Predictions of a model fitted to DFT for materials that may not exist (not simulated directly):

| Compound | Functional | Remark | Valence offset (film less substrate) [eV] |
|---|---|---|---|
| P21/c Sr2B2O5(001) on I-42d CuAlSe2(101), fit 3 | ML-r²SCAN+rVV10 with HSE06 band edges | - | -2.71 |
| orthorhombic perovskite YScO3(001) deposited on rhombohedral Al2O3(01-12) | ML-r²SCAN+rVV10 with HSE06 band edges | - | 0.54 |
| Fm-3m Li2Te(111) on R-3m TlErS2(0001) | ML-r²SCAN+rVV10 with HSE06 band edges | 4f levels left out | -0.40 |
| orthorhombic InGaN2(110) [wurtzite (10-10)] deposited on cubic CrN(100) | ML-r²SCAN+rVV10 with HSE06 band edges | - | -0.78 |
| cubic SrO(100) deposited on tetragonal Bi2O2Se(101) | ML-r²SCAN+rVV10 with HSE06 band edges | - | -1.08 |
| cubic SnF3(100) deposited on cubic KCl(100) | ML-r²SCAN+rVV10 with HSE06 band edges | - | 0.30 |
| monoclinic Ta2O5(111) deposited on tetragonal Ba2CaWO6(112) | ML-r²SCAN+rVV10 with HSE06 band edges | - | -0.09 |
| rhombohedral NaRhO2(10-14) deposited on rhombohedral RbSmS2(10-14) | ML-r²SCAN+rVV10 with HSE06 band edges | 4f levels left out | 0.50 |
| hexagonal WS2(0001) deposited on SiC(100) (F-43m) | ML-r²SCAN+rVV10 with HSE06 band edges | - | 1.16 |
| Fd-3m Bi2Sn2O7(110) on F-43m CdS(100) | ML-r²SCAN+rVV10 with HSE06 band edges | - | -0.94 |
| F-43m ZnTe(110) on P21/m TiS3(001) | ML-r²SCAN+rVV10 with HSE06 band edges | - | 0.44 |
| I4/mmm Bi2O2Se(101) on I-42d CuGaSe2(110) | ML-r²SCAN+rVV10 with HSE06 band edges | - | -0.57 |
| hexagonal CaIn2P2(0001) deposited on tetragonal TlInTe2(110) | ML-r²SCAN+rVV10 with HSE06 band edges | - | 0.59 |
| cubic CaO(100) deposited on rhombohedral AlF3(0001) | ML-r²SCAN+rVV10 with HSE06 band edges | - | 6.72 |
| Fm-3m AgCl(111) on P42/mnm MgF2(100) | ML-r²SCAN+rVV10 with HSE06 band edges | - | 4.87 |
| orthorhombic GeS(100) deposited on cubic Ge(111), coincidence cell 2 | ML-r²SCAN+rVV10 with HSE06 band edges | - | -0.94 |
| trigonal Pr2O2Se(0001) deposited on cubic GaN(100) | ML-r²SCAN+rVV10 with HSE06 band edges | 4f levels left out | 0.43 |
| half-Heusler NdPdBi(110) deposited on zircon-type ZrSiO4(100) | ML-r²SCAN+rVV10 with HSE06 band edges | 4f levels left out | 5.00 |
| B1 LuN(100) deposited on trigonal HfS2(0001), coincidence cell 2 | ML-r²SCAN+rVV10 with HSE06 band edges | - | 1.27 |
| high-temperature hexagonal BaAl2O4(0001) deposited on spinel MgSc2S4(110) | ML-r²SCAN+rVV10 with HSE06 band edges | - | -1.51 |
| stannite-type Ag2ZnSnS4(001) deposited on rhombohedral Bi2GeTe4(0001) | ML-r²SCAN+rVV10 with HSE06 band edges | - | -0.05 |
| rhombohedral NaHF2(01-12) deposited on cubic Mg2Sn(110) | ML-r²SCAN+rVV10 with HSE06 band edges | - | -7.25 |
| P-3m1 Ba3MgNb2O9(01-11) on F-43m CdTe(110) | ML-r²SCAN+rVV10 with HSE06 band edges | - | -2.38 |
| sulvanite-type Cu3TaTe4(100) deposited on pyrochlore-type La2Zr2O7(110) | ML-r²SCAN+rVV10 with HSE06 band edges | - | 2.41 |
| Immm Sr2PdO3(001) on Pnma SrGd2O4(001) | ML-r²SCAN+rVV10 with HSE06 band edges | 4f levels left out | 0.98 |
| P-4m2 Si3Ge(110) [diamond structure (100)] on Fdd2 Cu2O3(010) | ML-r²SCAN+rVV10 with HSE06 band edges | - | 1.05 |
| hexagonal SrCuAs(10-10) deposited on tetragonal Cu2ZnGeSe4(101), coincidence cell 3 | ML-r²SCAN+rVV10 with HSE06 band edges | - | 0.82 |
| rhombohedral RbLaS2(10-14) deposited on orthorhombic antiperovskite Ba3GeO(010) | ML-r²SCAN+rVV10 with HSE06 band edges | - | -2.87 |
| cubic ZrO2(111) deposited on CaFe2O4-type SrY2O4(100) | ML-r²SCAN+rVV10 with HSE06 band edges | - | -1.27 |
| anti-K2NiF4-type Ca4P2O(001) deposited on rhombohedral Ba2NF(10-14) | ML-r²SCAN+rVV10 with HSE06 band edges | - | 0.52 |
| orthorhombic CsS(011) deposited on orthorhombic YCuS2(001) | ML-r²SCAN+rVV10 with HSE06 band edges | - | 1.12 |
| orthorhombic GeS(100) deposited on monoclinic Ga2O3(100) | ML-r²SCAN+rVV10 with HSE06 band edges | - | 2.76 |